All values below are estimates from a machine-learned model of what the named method would give, not calculations or measurements. Some random noise has been added.

Property: interstitial detachment energy (cost of moving the added interstitial far from the cluster, all species neutral); system: the defect in Ge made by adding the Cr_i defect to a dopant-vacancy complex of composition S2V; ML-predicted HSE06 hybrid DFT value: about 3.0 eV.
The ML-predicted HSE06 hybrid DFT interstitial-to-cluster binding energy for interstitial Al bound to a vacant site bordered by four Be in substitutional positions in Si (remark: all defects neutral) is about 3.2 eV.
[ML-predicted HSE06 hybrid DFT] The binding energy (positive if they attract) (between neutral defects) for a vacancy of Ge next to Pt on Si's site in zinc-blende SiGe (F-43m, an ordered alloy) is 2.3 eV.
In this work, the E_bind for neutral defects (positive = bound) for molybdenum on a lattice site paired with manganese at an interstitial site in silicon-I at the ML-predicted HSE06 hybrid DFT level is 2.0 eV.
The ML-predicted HSE06 hybrid DFT result for the binding energy (positive if they attract) (between neutral defects) of Cd on Si's site next to interstitial Cl in diamond cubic Si (Fd-3m) is 1.04 eV.
The predicted binding energy of the added interstitial for one Na atom in an interstitial position held at a cluster of one Al substituted next to a vacancy in diamond cubic silicon (remark: all defects neutral), using ML-predicted HSE06 hybrid DFT, is about 1.7 eV.
The ML-predicted HSE06 hybrid DFT data give the E$_b$ (neutral defects, > 0 is attractive) for a nearest-neighbor $\mathrm{H_{Ge}}$–$\mathrm{Au_{Ge}}$ pair in germanium as about 0.8 eV.
